# ML estimates for materials that may not exist (not first-principles results)

1. ThBN (Fmmm, orthorhombic): ML-r²SCAN estimated band gap 0.00 eV
2. ordered Ba₀.₅Sr₀.₅PdAs (P-3m1, trigonal): ML-r2SCAN, quasi-harmonic to first order mean linear thermal expansion at 300 K by r2SCAN 14.0 10⁻⁶/K
3. PtCo₈ (P4₁32, cubic): ML-PBEsol bulk modulus 235 GPa
4. amorphous Ge30Se57S13: ML-r2SCAN+D3 (remark: a learned potential made the glass) estimated gap without tail states 1.81 eV
5. Mn4OF6 (C2/c): ML-r2SCAN+U mean electron mass 0.51 m_e
6. Ca₄Si₁₀O₂₃F₂ (C2, monoclinic), (201)-oriented surface: ML-r²SCAN ionization energy 6.55 eV
7. RbKOHCl (P-1, triclinic): ML-r2SCAN+U estimated band gap 4.34 eV
8. junction between NaTa₀.₂₅Sb₀.₇₅O₃ and La₀.₅Y₀.₅ScO₃, strained to GdScO₃ (001): an ML model of a dielectric-dependent hybrid + spin-orbit coupling (remark: this method failed a lab check) electron barrier from the first layer into the second 3.07 eV
9. InPtYb (Pnma, orthorhombic): ML-r²SCAN bulk modulus 94 GPa
10. TiFe2 on Ge(001): ML-r2SCAN with HSE06 band edges (remark: this method failed a lab check) electron barrier 0.43 eV
11. Ag2SiS3 (Cmc21), (100) surface, from the bulk band edges: ML-r2SCAN+rVV10 ionization energy 5.81 eV
12. Lu₃SbO₇ (Cmcm, orthorhombic): ML-HSE06 electronic permittivity 3.81